A fitted model's guesses (not first-principles results)

V(110) on LiTaO3(10−10) (lithium niobate structure) by ML-r2SCAN+rVV10 with HSE06 band edges -> electron barrier 0.76 eV
tetragonal AcAuTe2 (actinium gold telluride) (I4/mmm), (001)-oriented surface by ML-r2SCAN+rVV10 -> surface energy 0.52 J/m²
t-ZrO2(001) grown on YSe(100) by ML-r2SCAN+rVV10 (remark: this method failed a lab check) -> work of separation 1.45 J/m²
IrSb on amorphous SiO2 by ML-r²SCAN (remark: a learned potential made the glass) -> unrelaxed work of separation 0.04 J/m²